Estimates for ideal, clean interfaces

* Fd3̄m HfW₂(110)/Fd3̄m YPt₂(110) junction: ML-estimated r2SCAN+rVV10 ideal work of separation (W_sep) 5.07 J/m²
* P6₃/mmc Nd(0001)/Pm3̄m NbIr₃(111) junction: ML-estimated r2SCAN+rVV10 ideal work of separation (W_sep) 3.78 J/m²
* Pt(001) on TaSi2(10−11) (C40 structure): ML-estimated r2SCAN+rVV10 (remark: this method has passed no lab check, and failed one on pairs that react) separation work 4.93 J/m²
* I4̄2d CuGaSe₂(101)/Pm3̄m CsAu(110) junction: ML-estimated r2SCAN+rVV10 ideal work of separation (W_sep) 0.64 J/m²